Neural-network predictions for possibly hypothetical materials (not simulated directly)

Formula, Symmetry, Case, Method, Remark, Result
bilayer HgCdSBr, -, -, ML-r2SCAN+rVV10, this method failed a lab check, work of separation 0.346 J m-2
SrZnTaP2O8, "P-1, #2", -, ML-r2SCAN+U, -, estimated energy band gap 1.56 eV
Mg2Ga4PdPt3S12, P3, -, ML-r2SCAN+rVV10, -, bulk modulus B_0 73 GPa
amorphous Si61Y39 oxynitride with 80% N, -, -, ML-r2SCAN+rVV10, a learned potential made the glass, mass per unit volume 4.01 g/cm^3
Ti7W5La, "Imm2, #44", -, ML-r2SCAN, -, plasma frequency ω_p 2.36 eV
Ta3Cu5O10, "C2/m, #12", -, ML-r2SCAN+U+rVV10, without LO-TO splitting, highest phonon wavenumber at q = 0 (without LO–TO splitting) 898 cm-1
MnBaSr3O6, "R-3c, #167", temp. 300 K, ML-r2SCAN+U, -, phonon thermal conductivity of the isotopically pure crystal 4.6 W/(m·K)
PbMgBa2, "P2_1/m, #11", (101) surface plane, ML-PBEsol, -, electron work function 2.38 eV
MgHgCd2S4, I-42m, In on Cd's site, ML-HSE06, further charges may be stable, (+1/0) defect level above the top of the valence band 2.20 eV
SrSn(010) on a hexagonal Co(10-10) substrate, -, -, ML-r2SCAN+rVV10, this method failed a lab check, work of separation 1.78 J m-2
a-Zr0.8P0.13La0.07O2.03, -, -, ML-r2SCAN+rVV10, a learned potential made the glass, elastic modulus 117 GPa
Cu2ZnSiS4(010) on a Sb2Te3(0001) substrate, -, -, ML-r2SCAN+rVV10, this method failed a lab check, work of separation 0.30 J m-2
NiGe(011) on a CuAl2(110) substrate, -, -, ML-r2SCAN+rVV10, this method failed a lab check, work of separation 2.40 J m-2
C6H4N2O7, "P1, #1", -, ML-r2SCAN+rVV10, -, enthalpy of formation -0.40 eV/atom
AlCo3Si4, "R-3m, #166", -, ML-r2SCAN, -, bulk modulus B_0 196 GPa
AlGa3CaGeN6, "P1, #1", -, an ML model of an optimally tuned hybrid with spin-orbit coupling, -, estimated energy band gap 3.97 eV